Machine-learning estimates, not calculations

ZnF2 (100) [P42/mnm] with a CdP2 (100) [Pna21] overlayer by surrogate r2SCAN+rVV10 => interfacial work of separation 0.52 J/m^2
Au(001) on B-ended TiB2(0001) (aluminium diboride structure) by surrogate r2SCAN+rVV10 (remark: this method has passed no lab check, and failed one on pairs that react) => interfacial work of separation 2.94 J/m^2
CaAl4O7 (100) [C2/c] with a Na3Sb (0001) [P63/mmc] overlayer by surrogate r2SCAN+rVV10 => interfacial work of separation 0.97 J/m^2
N-terminated tungsten carbide-type TaN (10−12)–Ir (001) interface by surrogate r2SCAN+rVV10 (remark: this method has passed no lab check, and failed one on pairs that react) => interfacial work of separation 3.18 J/m^2
Sr(001) on Sc2Si2O7(110) (thortveitite structure) by surrogate r2SCAN+rVV10 (remark: this method failed a lab check: a work of adhesion's change between two substrates) => interfacial work of separation 0.71 J/m^2
PrCd (110) [Pm-3m] with an YB2 (10-10) [P6/mmm] overlayer by surrogate r2SCAN+rVV10 => interfacial work of separation 3.11 J/m^2
Nb5Si3 (110) [I4/mcm] with a ScPt (110) [Pm-3m] overlayer by surrogate r2SCAN+rVV10 => interfacial work of separation 3.12 J/m^2
KPrTe2 (0001) [R-3m] with an YbIn (111) [Pm-3m] overlayer by surrogate r2SCAN+rVV10 (remark: this method failed a lab check: work of separation) => interfacial work of separation 0.68 J/m^2
SnO (001)–Ag (111) interface by surrogate r2SCAN+rVV10 (remark: this method failed a lab check: a work of adhesion's change between two substrates) => interfacial work of separation 0.89 J/m^2
I4/mmm Pt2Si(100) on R-3m Cs2O(10-14) by surrogate r2SCAN+rVV10 (remark: this method failed a lab check: work of separation) => interfacial work of separation 0.93 J/m^2
TiCoSb (110) [F-43m] with a BaZrO3 (100) [Pm-3m] overlayer by surrogate r2SCAN+rVV10 => interfacial work of separation 1.68 J/m^2
RuGa2 (001) [Fddd] with a GaAs (111)A [F-43m] overlayer by surrogate r2SCAN+rVV10 => interfacial work of separation 1.6 J/m^2
V2C (110)–Ni (001) interface by surrogate r2SCAN+rVV10 (remark: this method has passed no lab check, and failed one on pairs that react) => interfacial work of separation 4.58 J/m^2
Fd-3m LaNi2(111) on P63/mmc CaIn2P2(0001) by surrogate r2SCAN+rVV10 (remark: this method failed a lab check: work of separation) => interfacial work of separation 2.08 J/m^2
FePt (100) [P4/mmm] with a Pd3Sn (100) [Pm-3m] overlayer by surrogate r2SCAN+rVV10 => interfacial work of separation 3.96 J/m^2
SrHCl (001) [P4/nmm] with an As2Te3 (100) [C2/m] overlayer by surrogate r2SCAN+rVV10 => interfacial work of separation 0.16 J/m^2